CuRh2ErB (113) surface in P4/mmm
functional: ML-DFT (r2SCAN)
surface energy: 1.9 J/m2